{"formula": "monoclinic AgPt₃(H₂VO₄)(VO₄)₂", "sg": "C2/c, No. 15", "xc": "ML-r2SCAN+U", "CBM effective mass [m0]": 3.8}
{"formula": "monoclinic Li₂BaRuO₄", "sg": "P2/m, No. 10", "xc": "ML-DFT (r2SCAN)", "CBM effective mass [m0]": 4.7}
{"formula": "CsEu2F5", "sg": "P-62c", "xc": "ML-r2SCAN+rVV10", "CBM effective mass [m0]": 0.52}
{"formula": "tetragonal Ca₄ZnS₅", "sg": "I4, No. 79", "xc": "ML-HSE06 with spin-orbit coupling where it matters, over all directions", "CBM effective mass [m0]": 0.43}
{"formula": "triclinic C₂₈H₂₈O₂P₂", "sg": "P1̄, No. 2", "xc": "ML-r2SCAN+rVV10", "CBM effective mass [m0]": 5.3}
{"formula": "monoclinic LiMn₁₆O₃₂", "sg": "Pm, No. 6", "xc": "ML-r2SCAN+U", "CBM effective mass [m0]": 4.8}
{"formula": "monoclinic Zr₂O₃Te", "sg": "P2₁/c, No. 14", "xc": "ML-r2SCAN+rVV10", "CBM effective mass [m0]": 1.36}
{"formula": "trigonal Ti₃Bi₃Sb₃SeS₂O₁₂", "sg": "P3, No. 143", "xc": "ML-r2SCAN+rVV10, without spin-orbit coupling, over all directions", "CBM effective mass [m0]": 0.63}
{"formula": "triclinic Ba₄Y₃Lu₂Ag₃Te₁₃", "sg": "P1̄, No. 2", "xc": "ML-DFT (r2SCAN)", "CBM effective mass [m0]": 0.54}
{"formula": "orthorhombic H₃₀Au₁₂C₁₃Br₃N₅", "sg": "Pnma, No. 62", "xc": "ML-r2SCAN+rVV10", "CBM effective mass [m0]": 0.56}
{"formula": "rhombohedral Na₃Y₃US₈", "sg": "R3̄m, No. 166", "xc": "ML-DFT (r2SCAN)", "CBM effective mass [m0]": 3.9}
{"formula": "orthorhombic MnSbO₂(PO₄)", "sg": "Pbcn, No. 60", "xc": "ML-r2SCAN+U", "CBM effective mass [m0]": 0.51}
{"formula": "tetragonal Tm₂NiO₄", "sg": "I4/mmm, No. 139", "xc": "ML-DFT (r2SCAN)", "CBM effective mass [m0]": 0.56}
{"formula": "orthorhombic neodymium cobaltate", "sg": "Pnma, No. 62", "xc": "ML-r2SCAN+U", "CBM effective mass [m0]": 1.27}
{"formula": "orthorhombic Tl₃NbSe₂S₂", "sg": "Fmm2, No. 42", "xc": "ML-r2SCAN+rVV10", "CBM effective mass [m0]": 1.05}
{"formula": "Ni2CoV2O8", "sg": "Cmce", "xc": "ML-r2SCAN+U", "CBM effective mass [m0]": 5.9}